Estimated by a model fitted to DFT

formula	theory	remark	result
Bi(0001) on Ta2O5(111) (B-type pentoxide structure)	surrogate r2SCAN+rVV10	this method failed a lab check: a work of adhesion's change between two substrates	work of separation (WoS) 0.32 J/m^2
CoSi(100) deposited on Ta4AlC3(0001)	surrogate r2SCAN+rVV10	-	work of interfacial separation 4.48 J/m^2
V3Ge(110) deposited on Ge(110)	surrogate r2SCAN+rVV10	this method failed a lab check: work of separation	work of interfacial separation 4.21 J/m^2
Cu(001) on YF3(111) (β-YF3 structure)	surrogate r2SCAN+rVV10	this method failed a lab check: a work of adhesion's change between two substrates	work of separation (WoS) 0.6 J/m^2
P63/mcm Hf5Al3N(0001) on Pm-3m NiAl(110)	surrogate r2SCAN+rVV10	-	work of interfacial separation 3.35 J/m^2
TiAl3(101) deposited on NbP(001)	surrogate r2SCAN+rVV10	-	work of interfacial separation 3.82 J/m^2
Fe4N(110) deposited on CsGeI3(11-20)	surrogate r2SCAN+rVV10	this method failed a lab check: work of separation	work of interfacial separation 1.02 J/m^2
SnO2(101) deposited on BiNbO4(010)	surrogate r2SCAN+rVV10	-	work of interfacial separation 1.36 J/m^2